Estimated by a model fitted to DFT

monoclinic HfO2, Li substituting for Hf paired with the H_i defect at nearest-neighbour distance
functional: ML-predicted HSE06
remark: shallow levels aren't counted
CBM-referenced depth of ε(-2/-4): 0.68 eV